Calculated results with some random noise added

approximate HSE06 predicts that Al on Hf's site next to La on Hf's site in HfO2 [Pca21] (remark: the host may rearrange around Al_Hf–La_Hf(0)) has an association energy (neutral pair from neutral constituents, positive means attraction) of 1.96 eV.